an ML model of a dielectric-dependent hybrid+SOC gives SrHfO3/Sr0.5Ca0.5SnO3 on K0.5Na0.5NbO3(001) (remark: this method failed a lab check) an electron barrier from the first layer into the second of -1.8 eV.

ML-r²SCAN predicts that the (100) face of Ag2CoP in No. 11 has a work function of 4.4 eV.